Machine-learning estimates, not calculations

At the estimated r2SCAN+rVV10 level, Mo (110)/RuO2 (101) (rutile type) (remark: this method has passed no lab check, and failed one on pairs that react) shows a work of interfacial separation per unit area of 4.5 J/m².

According to estimated r2SCAN+rVV10, Fm-3m Co(100) on Pca21 ZrO2(100) (remark: this method failed a lab check: work of separation) has an interface separation energy of 1.82 J/m².

At the estimated r2SCAN+rVV10 level, C49 ZrSi2 (021) on rhombohedral PdCoO2 (01-15) shows an interface separation energy of 3.4 J/m².

At the estimated r2SCAN+rVV10 level, orthorhombic ScGe2 (021) on hexagonal YB2 (11-20) shows an interface separation energy of 2.48 J/m².

According to estimated r2SCAN+rVV10, rock-salt NdS (100) on cubic CsBr (100) (remark: this method failed a lab check: work of separation) has an interface separation energy of 0.26 J/m².

At the estimated r2SCAN+rVV10 level, Rh (001)/La-terminated La2SiO5 (010) (X1 oxyorthosilicate type) (remark: this method failed a lab check: a work of adhesion's change between two substrates) shows a work of interfacial separation per unit area of 1.29 J/m².

At the estimated r2SCAN+rVV10 level, tetragonal ZnSnAs2 (100) on tetragonal CdGeAs2 (100) shows an interface separation energy of 0.98 J/m².

According to estimated r2SCAN+rVV10, bcc Mo (110) on cubic SrTl (100) has an interface separation energy of 2.51 J/m².

At the estimated r2SCAN+rVV10 level, bcc Ta (110) on tetragonal ScVO4 (110) (remark: this method failed a lab check: work of separation) shows an interface separation energy of 2.49 J/m².

At the estimated r2SCAN+rVV10 level, Pm-3m SrMg(110) on P63/mmc Ti2AlN(0001) shows an interface separation energy of 2.26 J/m².

At the estimated r2SCAN+rVV10 level, hexagonal Zr (0001) on C15 ScNi2 (111) shows an interface separation energy of 4.38 J/m².

According to estimated r2SCAN+rVV10, hexagonal Pd2Si (10-10) on monoclinic CuAl (11-2) has an interface separation energy of 3.15 J/m².

At the estimated r2SCAN+rVV10 level, cubic ScAl3 (111) on monoclinic HfTe3 (001) shows an interface separation energy of 0.94 J/m².

According to estimated r2SCAN+rVV10, L12 NbRh3 (110) on ZrSi2-type HfGe2 (001) has an interface separation energy of 3.72 J/m².

At the estimated r2SCAN+rVV10 level, rhombohedral Ti8C5 (01-12) on bcc W (100) shows an interface separation energy of 6.39 J/m².

At the estimated r2SCAN+rVV10 level, TiAl (101)/Mo2C (101) (ζ-Fe2N type) (remark: this method has passed no lab check, and failed one on pairs that react) shows a work of interfacial separation per unit area of 4.27 J/m².

At the estimated r2SCAN+rVV10 level, P63/mmc Be(0001) on P-3m1 Ti2O(10-10) shows an interface separation energy of 4.06 J/m².

At the estimated r2SCAN+rVV10 level, AgMg (110)/BaF2 (110) (fluorite type) (remark: this method failed a lab check: a work of adhesion's change between two substrates) shows a work of interfacial separation per unit area of 0.7 J/m².

At the estimated r2SCAN+rVV10 level, orthorhombic AlGaN2 (100) [wurtzite (11-20)] on zircon-type HfSiO4 (110) shows an interface separation energy of 1.39 J/m².

At the estimated r2SCAN+rVV10 level, cubic HfRu (100) on hexagonal TiSe (10-10) shows an interface separation energy of 2.82 J/m².

According to estimated r2SCAN+rVV10, tetragonal Mn2Au (001) on cubic HfW2 (110) has an interface separation energy of 4.61 J/m².

According to estimated r2SCAN+rVV10, P63mc MoN(10-10) on R3m ZrCl2(0001) (remark: this method failed a lab check: work of separation) has an interface separation energy of 0.37 J/m².

According to estimated r2SCAN+rVV10, kagome CoSn (10-10) on orthorhombic AlInN2 (010) [wurtzite (10-10)] (remark: this method failed a lab check: work of separation) has an interface separation energy of 2 J/m².

According to estimated r2SCAN+rVV10, Im-3m K(111) on P4/nmm CaHBr(001) (remark: this method failed a lab check: work of separation) has an interface separation energy of 0.19 J/m².

According to estimated r2SCAN+rVV10, orthorhombic Sr2Sn (101) on monoclinic LaNbO4 (110) has an interface separation energy of 1.54 J/m².

According to estimated r2SCAN+rVV10, tetragonal HfO2 (101) on CaFe2O4-type SrY2O4 (001) has an interface separation energy of 1.82 J/m².

At the estimated r2SCAN+rVV10 level, rhombohedral RbLaO2 (10-14) on kesterite Cu2ZnSnS4 (001) shows an interface separation energy of 1.15 J/m².

According to estimated r2SCAN+rVV10, 1T'-MoTe2 (001) on tetragonal TiAlN2 (110) [rock salt (100)] has an interface separation energy of 0.82 J/m².

At the estimated r2SCAN+rVV10 level, Pnma Ir2Si(010) on I41/amd TiO2(101) (remark: this method failed a lab check: work of separation) shows an interface separation energy of 0.98 J/m².

According to estimated r2SCAN+rVV10, Zn (0001)/TiSi-terminated Ti5Si3 (10−11) (Mn5Si3 type) (remark: this method has passed no lab check, and failed one on pairs that react) has a work of interfacial separation per unit area of 2.43 J/m².

At the estimated r2SCAN+rVV10 level, tetragonal Pd4Se (100) on TiO2 (101) (I41/amd) (remark: this method failed a lab check: work of separation) shows an interface separation energy of 1.04 J/m².

According to estimated r2SCAN+rVV10, orthorhombic Ni3B (011) on columbite MgNb2O6 (110) (remark: this method failed a lab check: work of separation) has an interface separation energy of 1.66 J/m².